Compound & Space group & System & Method & Result \\
\hline
MgGe2B12 & Pnma & evaluated at temperature T = 300 K & ML-DFT (r2SCAN) & percent of lattice heat conduction due to interband phonon tunneling 2.2 \\
Lu3NSe3 & Pnma & - & ML-r²SCAN shifted to the HSE06 gap & birefringence at a wavelength of 589 nm 0.075 \\